crystal; space group; functional; result
cubic BaZn2; No. 227; ML-DFT-r2SCAN; reflectivity at 633 nm 61 %
Ba8Al4V2WO22; P21; ML-r²SCAN+rVV10; density of states effective mass for electrons 11 m₀